Estimated by a model fitted to DFT

* wurtzite GaN [P63mc], (V_{Ga} + O_{i}) complex: ML-HSE06 hybrid DFT binding energy (positive if they attract) (Fermi level at the valence band's top) 2.55 eV
* monoclinic Ga2O3, (C_{O} + Ge_{Ga}) complex: estimated HSE06 hybrid DFT (remark: shallow levels aren't counted) transition level above valence band (+1/0) 3.14 eV
* wurtzite AlN [P63mc], P on Al's site next to Sc on Al's site: estimated HSE06 hybrid DFT (remark: shallow levels aren't counted) transition level above valence band (0/-2) 4.88 eV
* InGaZnO4 [P2/m], Be on Ga's site next to Hf on In's site, an ordered alloy: ML-predicted HSE06 hybrid DFT binding energy (positive if they attract) (Fermi level at the valence band's top) -0.11 eV